Estimates, from a fitted model

Columns: ML-estimated band gap [electronvolts]; ML-estimated highest optical phonon frequency [cm⁻¹]
K0.25Na0.75I 5.55 138
Bi2TeI2O11 3.16 807
NaY(Se2O5)2 [P42/nbc, tetragonal] 4.51 865
Li2Ga2GeSe6 [Fdd2, orthorhombic] 2.64 383
YSbH 0.82 997
FeS0.9Se0.1O4 3.03 1262
KGeAsS4 2.44 443
RbLi0.6Na0.4MoO4 4.45 944
InAsO4 4.04 960
Al0.68In0.32As 1.97 365
Pb0.99Sn0.01O2 1.55 660
La3W2S8I 1.28 431
Sr5Si2C2S13 3.41 1117
CaBr1.4I0.6 6.06 214
Gd4SiTe4O4 1.24 684
Lu(AlO2)3 7.28 882
Ag6BiBrO7 1.66 626
Na0.05Li1.95C2O4 4.35 1669
Ag2ZnIn2S5 2.02 358
La1.72Sr0.28NiO4 3.47 722
LiI0.03Br0.97 7.12 179
AgTbSiS4 2.98 533
Tl4SnI6 2.13 95.9
Mn2HoAlTe5 0.94 291